rhombohedral Li2PtIn in No. 160; ML-r2SCAN; states at Fermi level 0.35 per eV per atom
tetragonal Lu2TaC2 in No. 136; ML-r2SCAN; states at Fermi level 0.39 per eV per atom